{"compound": "tetragonal CsAs4F13", "space_group": "I-4", "method": "ML-r2SCAN", "hole effective mass [m₀]": 10.0}